# Output of a DFT surrogate for possibly hypothetical materials

1. MoBO2F5 (space group P1): ML-r2SCAN+rVV10 bulk elastic modulus 19.8 GPa
2. K2Co2In (space group P-3m1): ML-r2SCAN+rVV10 bulk elastic modulus 16.8 GPa
3. KTaAs2 (space group P-4m2): ML-r2SCAN+rVV10 bulk elastic modulus 32.5 GPa
4. LiCu2NbTe4 (space group P-42m): ML-r2SCAN+rVV10 bulk elastic modulus 24.5 GPa
5. HfTaTe4 (space group C2/m): ML-r2SCAN meta-GGA bulk elastic modulus 25.1 GPa
6. Ba2CuAuP2 (space group P-6m2): ML-r2SCAN meta-GGA bulk elastic modulus 65 GPa
7. BeIn2Se4 (space group Cm): ML-r2SCAN meta-GGA bulk elastic modulus 38.5 GPa
8. Ta4Cu2Bi6Pd6Au3 (space group P-3m1): ML-r2SCAN meta-GGA bulk elastic modulus 106 GPa